Machine-learning estimates, not calculations

Fddd titanium disilicide (001)/P3̄m1 magnesium chloride (0001) interface / estimated r²SCAN+rVV10 (remark: this method failed a lab check: work of separation) / work of separation 0.3 J/m2
P6/mmm scandium diboride (112̄0)/P4̄m2 HgCdTe₂(100) [zincblende (110)] interface / estimated r²SCAN+rVV10 (remark: this method failed a lab check: work of separation) / work of separation 1.45 J/m2
P-3m1 Ni2In3(10-10) on Fm-3m Rh(110) / estimated r²SCAN+rVV10 / work of separation 3.48 J/m2
rutile-type ruthenium dioxide (101)/magnesium(0001) interface / estimated r²SCAN+rVV10 (remark: this method has passed no lab check, and failed one on pairs that react) / work of separation 3.17 J/m2
Pm3̄m Sc₃InN(110)/Fm3̄m lead(110) interface / estimated r²SCAN+rVV10 / work of separation 1.69 J/m2
I4/mcm pentatungsten trisilicide (110)/R3̄m KLaTe₂(101̄4) interface / estimated r²SCAN+rVV10 (remark: this method failed a lab check: work of separation) / work of separation 1.1 J/m2
Pm3̄m YPd₃(111)/Fm3̄m iridium(111) interface / estimated r²SCAN+rVV10 / work of separation 3.84 J/m2
Ir(001) on WSi2(110) (molybdenum disilicide structure) / estimated r²SCAN+rVV10 (remark: this method has passed no lab check, and failed one on pairs that react) / work of separation 5.44 J/m2
Cmce Ba2PdF6(100) on Pm-3m PbTiO3(100) / estimated r²SCAN+rVV10 / work of separation 1.46 J/m2
Im3̄m sodium(110)/P3̄m1 CaMg₂Bi₂(0001) interface / estimated r²SCAN+rVV10 (remark: this method failed a lab check: work of separation) / work of separation 0.5 J/m2
Im3̄m vanadium(110)/Fm3̄m sodium bromide (100) interface / estimated r²SCAN+rVV10 (remark: this method failed a lab check: work of separation) / work of separation 0.51 J/m2
Fm3̄m niobium carbide (100)/F4̄3m indium antimonide (110) interface / estimated r²SCAN+rVV10 (remark: this method failed a lab check: work of separation) / work of separation 0.75 J/m2
P2₁/c Co₂Al₉(011)/I4̄2d cadmium germanium arsenide (100) interface / estimated r²SCAN+rVV10 (remark: this method failed a lab check: work of separation) / work of separation 1.67 J/m2
Fd3̄m HfMo₂(111)/Im3̄m lithium(110) interface / estimated r²SCAN+rVV10 / work of separation 2.5 J/m2
R-3c LaAlO3(10-14) on F-43m ScNiSb(110) / estimated r²SCAN+rVV10 / work of separation 1.21 J/m2
P6/mmm BaAg₅(0001)/P6₃/mmc molybdenum diselenide (0001) interface / estimated r²SCAN+rVV10 (remark: this method failed a lab check: work of separation) / work of separation 0.83 J/m2
F-43m BeTe(110) on I4/mmm Dy2O2Te(103) / estimated r²SCAN+rVV10 / work of separation 0.6 J/m2
Im3̄m tantalum(110)/P4/nmm lanthanum oxyfluoride (100) interface / estimated r²SCAN+rVV10 (remark: this method failed a lab check: work of separation) / work of separation 1.38 J/m2
P63/mmc TiSe(10-10) on Pmmn TaNi3(010) / estimated r²SCAN+rVV10 / work of separation 3.11 J/m2
R3̄ sodium bismuthate (0001)/Fd3̄m silicon(110) interface / estimated r²SCAN+rVV10 / work of separation 2.86 J/m2
Pm3̄m YMg(111)/Imm2 SrSi₆N₈(010) interface / estimated r²SCAN+rVV10 (remark: this method failed a lab check: work of separation) / work of separation 2.31 J/m2
tantalum nitride (110) (rock salt type)/calcium(001) interface / estimated r²SCAN+rVV10 (remark: this method has passed no lab check, and failed one on pairs that react) / work of separation 2.86 J/m2
Cmcm zirconium disilicide (010)/I4̄2d CuBS₂(101) interface / estimated r²SCAN+rVV10 (remark: this method failed a lab check: work of separation) / work of separation 2.49 J/m2
Fm3̄m tantalum nitride (100)/Fm3̄m sodium bromide (100) interface / estimated r²SCAN+rVV10 (remark: this method failed a lab check: work of separation) / work of separation 0.37 J/m2
R-3m RbLaS2(0001) on C2/c CaAl4O7(110) / estimated r²SCAN+rVV10 / work of separation 0.6 J/m2
Pm3̄m thorium monotelluride (110)/Pm3̄m Ti₃AlC(100) interface / estimated r²SCAN+rVV10 / work of separation 2.14 J/m2
P6₃mc zinc sulfide (101̄0)/I4/mmm dysprosium oxytelluride (101) interface / estimated r²SCAN+rVV10 / work of separation 0.92 J/m2
I4/mcm pentamolybdenum trisilicide (110)/R3̄m PdCoO₂(011̄5) interface / estimated r²SCAN+rVV10 / work of separation 3.48 J/m2
Cmcm zirconium monosilicide (111)/I4₁md tantalum arsenide (103) interface / estimated r²SCAN+rVV10 / work of separation 1.99 J/m2
I4/mcm dihafnium silicide (001)/Fm3̄m barium sulfide (100) interface / estimated r²SCAN+rVV10 (remark: this method failed a lab check: work of separation) / work of separation 1.28 J/m2
P6/mmm BaAg₅(0001)/Pbcn dimolybdenum carbide (101) interface / estimated r²SCAN+rVV10 / work of separation 2.25 J/m2
Pnma Ir₂Si(001)/Pm3̄m thallium chloride (100) interface / estimated r²SCAN+rVV10 (remark: this method failed a lab check: work of separation) / work of separation 0.95 J/m2